Neural-network predictions for materials that may not exist.

formula  symmetry  theory  result
IrNi3Pd12Sb16  P4/mmm  ML-r2SCAN  imaginary relative permittivity (2nk) at 633 nm 20
MoO8Rb4SrZn2  P-1  ML-r2SCAN shifted to the HSE06 gap  estimated excess of the optical onset over the energy gap 0.11 eV
BiMg2PRb2  P4mm  ML-r2SCAN+rVV10  electron effective mass for density of states calculations 0.17 m0
Ag10LaMg2  Fmmm  ML-r2SCAN  real part of the dielectric function at 633 nm -16
InAs/In0.875Al0.125As0.3125P0.6875 heterojunction, coherently strained to (001)-oriented InP  -  ML-HSE06 with spin–orbit coupling  estimated energy gap of InAs 0.33 eV
AsIrS  Pbca  ML-HSE06  estimated energy gap including spin-orbit interaction 2.2 eV
SrMg2WN4  Pmn21  ML-r2SCAN  largest longitudinal open-circuit electric field per unit uniaxial stress 77 mV m/N
Al2CeIr2N  I4/mmm  ML-r2SCAN+rVV10  cohesive energy of the solid 6.4 eV atom⁻¹